TiFeIrAl (space group F-43m) (300 K) was studied in ML-r2SCAN, where its lattice contribution to thermal conductivity in the isotopically pure limit equals 33 W m⁻¹ K⁻¹.
ZnCr₃Fe₃Hg₂Se₁₂ (space group P312) was studied in ML-HSE06, where its predicted band gap equals 0.9 eV.
Within ML-r2SCAN+rVV10, Cs₂TiO₃ (space group Cmce) is found to have a predicted band gap of 4.4 eV.
A neutral vacancy on the Fe sublattice (V_{Fe}) in YScFe₁₀ (space group Pmmm) (under iron-rich conditions) was studied in ML-r2SCAN, where its energy of formation equals 1.8 eV.
The (001) surface of Ni2CoIn (space group Immm) was studied in ML-RPBE, where its CO adsorption energy using the revised PBE functional of Hammer, Hansen and Nørskov equals -1.2 eV.
CaO(100) on an InP(110) substrate was studied in ML-r2SCAN+rVV10 (remark: this method failed a lab check), where its ideal work of separation equals 0.5 J/m2.
Within ML-r2SCAN, a (102)-oriented surface of Hf₂Mg₁₅InAg₃Ru₃ (space group P4/mmm) is found to have a vacuum work function of 3.8 eV.
Within ML-HSE06, a (01-12)-oriented surface of Cd₃Bi₂O₈ (space group R-3m) (from the bulk band edges) is found to have an ionization potential of 7.6 eV.
A vacancy on the Te sublattice (V_{Te}) in Bi₂HgTe₄ (space group R-3m) was studied in an ML model of the study of a defect (r2SCAN+rVV10, against HSE06's band edges) (remark: further charges may be stable), where its formation energy of the defect with the Fermi level at mid-gap, under growth conditions that favour it equals 1.1 eV.
the Ti₃AlC₂(0001)/rhombohedral BaTiO₃(11-20) interface was studied in ML-r2SCAN+rVV10 with HSE06 band edges (remark: this method failed a lab check), where its electron Schottky barrier equals 0.2 eV.
Within ML-r2SCAN+rVV10 with HSE06 band edges, Pn-3m Cu2O(111) on C2/c NdNbO4(010) (remark: 4f levels left out) is found to have a VBO (Cu₂O − NdNbO₄) of 3.1 eV.
Within ML-r2SCAN, Tl₇Ga₅ (space group Pmm2) is found to have a modulus of elasticity in shear of 7 GPa.